Predictions of a model fitted to DFT for real and hypothetical materials.

ML-r2SCAN meta-GGA gives Ac2Ce2S7 (Fd-3m, #227) a zero point energy of 31 meV/atom.